- BiAlO3/NaTa0.5Sb0.5O3, coherently strained to (001)-oriented NdGaO3: an ML model of a dielectric-dependent hybrid + SOC (remark: this method failed a lab check) conduction band lineup (NaTa0.5Sb0.5O3 measured from BiAlO3) 1.4 eV
- trigonal Sr5Ta4O15 (space group P-3m1, trigonal), oxygen interstitial (O_i): ML-r2SCAN with HSE06 band edges (remark: further charges may be stable) ε(+/0) − E_v 1.1 eV
- rhombohedral Y6MnNb3Co5Cu (space group R3m, rhombohedral): ML-r²SCAN K_0 90 GPa
- Nb3Sb on CdZnTe2(110): ML-r2SCAN with HSE06 band edges (remark: this method failed a lab check) Schottky barrier to the conduction band 0.6 eV
- triclinic CdSiN2 (space group P1, triclinic): ML-r²SCAN shear modulus 90 GPa
- Pb3In in contact with a-HfO2: ML-r²SCAN (remark: a learned potential made the glass) work of separation W_sep without relaxation 0.3 J/m2
- Fe3Ru2Cu3 (space group P4/mmm), (104) surface: ML-r²SCAN surface energy 2.1 J/m2
- monoclinic Be2TeO5 (space group C2/c, monoclinic): ML-r²SCAN static dielectric constant ε_0 9
- tetragonal PdGaSi2As4 (space group I-42m, tetragonal): ML-HSE06 predicted band-gap energy 0.0 eV
- orthorhombic BaSbO2F (space group Cmcm, orthorhombic): ML-r²SCAN effective mass of a hole (m*_h) 2.9 m0
- triclinic Li2PbPuI8 (space group P-1, triclinic): ML-r2SCAN+rVV10 electron effective mass m* 12 m0
- (10-17) rhombohedral La4B2N5 surface (space group R3m, rhombohedral): ML-r²SCAN workfunction 2.2 eV
- Cu5NiZn4 (space group P4/mmm): ML-r²SCAN E_form -0.1 eV atom⁻¹
- monoclinic Ba3As14 (space group P21/c, monoclinic), oxygen incorporated on the arsenic sublattice (OAs): ML-r2SCAN+rVV10 with HSE06 band edges (remark: further charges may be stable) ε(+/0) − E_v 0.8 eV
- amorphous SiO2/HfO2 with a mixed-oxide dipole layer (75% Eu, 25% Dy): ML-r²SCAN (remark: a learned potential made the glass; this method failed a lab check; the HfO2 is largely crystalline) shift in threshold voltage -0.41 V
- amorphous Ga48Zn29Zr16Co7 oxide: ML-r2SCAN+rVV10 (remark: a learned potential made the glass) Young's modulus (Y) 107 GPa
- Ti2Si2N (space group Cmce), (111) surface: ML-PBEsol workfunction 4.0 eV
- tetragonal Ag3PSe4 (space group I-42m, tetragonal), interstitial silver diffusion, path: the easiest: ML-r2SCAN on a learned potential's paths activation barrier for hopping 0.1 eV
- amorphous Ga–Ge–Te (7 at.% Ga, 30 at.% Ge and 63 at.% Te): ML-r2SCAN+D3 (remark: a learned potential made the glass) predicted E_g excluding tail states 0.9 eV
- amorphous Mg51Si29C20 oxynitride with 50% N: ML-r2SCAN+rVV10 (remark: a learned potential made the glass) Young's modulus (Y) 135 GPa
- La3Mg in contact with a-Al2O3: ML-r²SCAN (remark: a learned potential made the glass; this method failed a lab check) effective metal work function 3.4 eV
- Ba0.5Sr0.5TiO3/SrZr0.25Ti0.75O3 on KTaO3(001): an ML model of a dielectric-dependent hybrid + SOC (remark: this method failed a lab check) conduction band lineup (SrZr0.25Ti0.75O3 measured from Ba0.5Sr0.5TiO3) 0.1 eV
- CaAl2ZrN4 (space group P3121), (0001) surface: ML-r²SCAN ionization potential 4.1 eV
- In0.375Al0.5Ga0.125N/Al0.5625Ga0.4375N, coherently strained to (0001)-oriented In0.1875Al0.8125N: ML-HSE06 + SOC (remark: this method failed a lab check) valence band lineup (In0.375Al0.5Ga0.125N measured from Al0.5625Ga0.4375N) 0.5 eV